Surrogate-model predictions

estimated HSE06 run on 3C-SiC (space group F-43m), nearest-neighbor pair of a Cl interstitial and B replacing a C atom finished: fixed-charge binding energy (q = +2) = 1.66 eV